Machine-learning estimates for possibly hypothetical materials

Task: estimate the ML-r²SCAN result for Bi3Ta deposited on amorphous ZrO2, with 7 O/nm² at the interface (remark: a learned potential made the glass).
Answer: rigid work of separation 2.4 J m-2

Q: What does ML-r²SCAN give for CrTi on amorphous HfSiO4 (remark: a learned potential made the glass)?
A: The rigid work of separation is 2.8 J m-2.

Q: What does ML-r²SCAN give for HfSr deposited on amorphous Al2O3 (remark: a learned potential made the glass)?
A: The rigid work of separation is 2.5 J m-2.

Q: What does ML-r²SCAN give for AlTl on amorphous HfSiO4 (remark: a learned potential made the glass)?
A: The rigid work of separation is 0.5 J m-2.

Q: What does ML-r²SCAN give for RuSb deposited on amorphous HfO2 (remark: a learned potential made the glass)?
A: The rigid work of separation is 0.2 J m-2.

Task: estimate the ML-r²SCAN result for largely disordered AlPt deposited on amorphous Al2O3, with 2 O/nm² at the interface (remark: a learned potential made the glass).
Answer: rigid work of separation 2.8 J m-2

Task: estimate the ML-r²SCAN result for crystalline Ti3Nb deposited on amorphous HfO2, with 7 O/nm² at the interface (remark: a learned potential made the glass).
Answer: rigid work of separation 3.4 J m-2

Q: What does ML-r²SCAN give for Ru3Pd on amorphous SiO2 (remark: a learned potential made the glass)?
A: The rigid work of separation is 0.6 J m-2.

Task: estimate the ML-r²SCAN result for Al3Au deposited on amorphous Al2O3, with 2 O/nm² at the interface (remark: a learned potential made the glass).
Answer: rigid work of separation 2.2 J m-2

Q: What does ML-r²SCAN give for WNi on amorphous HfO2 (remark: a learned potential made the glass)?
A: The rigid work of separation is 2.4 J m-2.

Task: estimate the ML-r²SCAN result for largely disordered AlIr deposited on amorphous ZrO2, with 4.5 O/nm² at the interface (remark: a learned potential made the glass).
Answer: rigid work of separation 4.4 J m-2

Q: What does ML-r²SCAN give for BaNb deposited on amorphous SiO2 (remark: a learned potential made the glass)?
A: The rigid work of separation is 2.5 J m-2.

Q: What does ML-r²SCAN give for largely disordered SiW on amorphous ZrO2 with 4.5 O/nm² between them (remark: a learned potential made the glass)?
A: The rigid work of separation is 3.0 J m-2.

Task: estimate the ML-r²SCAN result for largely disordered WY deposited on amorphous Al2O3 (remark: a learned potential made the glass).
Answer: rigid work of separation 4.2 J m-2

Task: estimate the ML-r²SCAN result for largely disordered Os3Ca deposited on amorphous HfO2 (remark: a learned potential made the glass).
Answer: rigid work of separation 3.7 J m-2

Q: What does ML-r²SCAN give for VC deposited on amorphous ZrO2 (remark: a learned potential made the glass)?
A: The rigid work of separation is 1.5 J m-2.